Machine-learning estimates, not calculations

Crystal, Symmetry, Case, Functional, Remark, Result
diamond cubic Si, Fd-3m, Sb on Si's site next to interstitial Mn, ML-DFT-HSE06, shallow levels aren't counted, transition level above valence band (+1/0) 1.01 eV
TiSi2, Fddd, "C migration by the vacancy mechanism, C54, on Si's site, paired with a vacancy of Si", ML-DFT-r2SCAN, -, migration barrier 1.03 eV
diamond-cubic carbon, -, "V(C)-mediated Re(C) diffusion, q=-1", ML-DFT-r2SCAN, -, migration barrier 8.08 eV
monoclinic zirconia, -, aluminum–tantalum complex (Al(Zr)–Ta(Zr)), ML-predicted DFT-HSE06, -, binding energy (positive if they attract) (Al_Zr(0) + Ta_Zr(+1) → Al_Zr–Ta_Zr(+1)) 0.14 eV
wurtzite AlN, P63mc, As on N's site next to Y on Al's site, ML-predicted DFT-HSE06, -, binding energy (positive if they attract) (As_N(0) + Y_Al(0) → As_N–Y_Al(0)) -0.19 eV
MgO, Fm-3m, Nb on Mg's site next to a vacancy of O, ML-DFT-HSE06, shallow levels aren't counted, transition level above valence band (+1/0) 5.29 eV
zincblende zinc sulfide, -, "lithium interstitial migration, q=+1", estimated DFT-HSE06, -, migration barrier 0.58 eV
bixbyite yttrium oxide, -, vacancy–beryllium complex (V(Y)–Beᵢ), ML-predicted DFT-HSE06, shallow levels aren't counted, transition level above valence band (+2/-1) 1.12 eV
ferroelectric orthorhombic hafnium oxide, -, copper–titanium complex (Cu(Hf)–Ti(Hf)), ML-estimated DFT-HSE06, -, binding energy (positive if they attract) (Cu_Hf(0) + Ti_Hf(0) → Cu_Hf–Ti_Hf(0)) 0.39 eV
ceria (CeO2), Fm-3m, Ce on O's site next to interstitial H, ML-predicted DFT-HSE06, -, binding energy (positive if they attract) (between neutral defects) 0.76 eV
zincblende zinc telluride, -, hafnium–molybdenum complex (Hf(Zn)–Mo(Zn)), surrogate DFT-HSE06, shallow levels aren't counted, transition level above valence band (+1/0) 1.5 eV
2H-molybdenum disulfide, #194, lanthanum–chlorine complex (La(Mo)–Clᵢ), estimated DFT-HSE06, -, binding energy (positive if they attract) (Fermi level at the valence band's top) 0.75 eV
4H-silicon carbide, -, "V(C)-mediated In(C) diffusion, q=-1", ML-estimated DFT-HSE06, -, migration barrier 5.39 eV
fluorite-type calcium fluoride, -, "silicon interstitial migration, q=0", ML-estimated DFT-HSE06, -, migration barrier 0.78 eV
alpha-alumina, -, fluorine–iron complex (F(O)–Fe(Al)), estimated DFT-HSE06, shallow levels aren't counted, transition level below conduction band (-1/-2) 0.53 eV
B4 zinc oxide, -, calcium–carbon complex (Ca(Zn)–Cᵢ), surrogate DFT-HSE06, -, binding energy (positive if they attract) (Ca_Zn(0) + C_i(0) → Ca_Zn–C_i(0)) 0.23 eV
wurtzite gallium nitride, #186, iron–yttrium complex (Fe(Ga)–Y(Ga)), ML-predicted DFT-HSE06, -, binding energy (positive if they attract) (Fe_Ga(0) + Y_Ga(0) + h⁺ → Fe_Ga–Y_Ga(+1)) 0.13 eV
c-boron nitride, -, lanthanum–vacancy complex (La(B)–V(B)), estimated DFT-HSE06, shallow levels aren't counted, transition level above valence band (-2/-3) 4.1 eV
HfSiO4, I41/amd, "Ga migration by the interstitial mechanism, zircon-type, charge -1", ML-predicted DFT-r2SCAN, -, migration barrier 0.57 eV
TiC, Fm-3m, "He migration by the interstitial mechanism, rock-salt", ML-DFT-r2SCAN, -, migration barrier 1.21 eV
YF3, Pnma, "Sn migration by the interstitial mechanism, orthorhombic, charge +2", ML-estimated DFT-r2SCAN, -, migration barrier 1.42 eV
zincblende gallium arsenide, -, tantalum–lithium complex (Ta(Ga)–Liᵢ), ML-predicted DFT-HSE06, -, binding energy (positive if they attract) (Ta_Ga(+2) + Li_i(+1) → Ta_Ga–Li_i(+3)) -0.57 eV
diamond-cubic Ge, Fd-3m, Bi on Ge's site next to Cr on Ge's site, estimated DFT-HSE06, -, binding energy (positive if they attract) (Fermi level at mid-gap) 0.28 eV
bixbyite indium oxide, #206, strontium–zirconium complex (Sr(In)–Zr(In)), ML-DFT-HSE06, shallow levels aren't counted, transition level above valence band (+1/0) 0.33 eV